Machine-learning estimates for possibly hypothetical materials (not simulated directly).

selenium dibromide [P63/mmc, hexagonal], temperature: 300 / ML-r2SCAN+rVV10 / isotropic average of the lattice thermal conductivity tensor at 300 K without isotopic disorder (phonon Boltzmann equation, r2SCAN meta-GGA) 0.9 W m⁻¹ K⁻¹
Ag2SiS3 [Cmc21, orthorhombic], absolute temperature 300 K / ML-r2SCAN+rVV10 / lattice thermal conductivity without isotope scattering 0.5 W m⁻¹ K⁻¹
SnSeO3 [Pnma, orthorhombic], absolute temperature 300 K / ML-DFT-r2SCAN / lattice thermal conductivity without isotope scattering 1.6 W m⁻¹ K⁻¹
zinc tin telluride Zn6SnTe8 [P-42m, tetragonal], temperature: 300 / ML-r2SCAN+rVV10 / isotropic average of the lattice thermal conductivity tensor at 300 K without isotopic disorder (phonon Boltzmann equation, r2SCAN meta-GGA) 6 W m⁻¹ K⁻¹
melilite-type ZnSr2Ge2O7, absolute temperature 300 K / ML-DFT-r2SCAN / lattice thermal conductivity without isotope scattering 1.5 W m⁻¹ K⁻¹
IrAsSe [Pca21, orthorhombic], absolute temperature 300 K / ML-DFT-r2SCAN / lattice thermal conductivity without isotope scattering 25 W m⁻¹ K⁻¹
YSc3Si2Ni2O12 [P-1], at 300 K / ML-DFT-r2SCAN / lattice thermal conductivity without isotope scattering 4 W m⁻¹ K⁻¹
potassium iodate [Pnma, orthorhombic], temperature: 300 / ML-DFT-r2SCAN / isotropic average of the lattice thermal conductivity tensor at 300 K without isotopic disorder (phonon Boltzmann equation, r2SCAN meta-GGA) 1.0 W m⁻¹ K⁻¹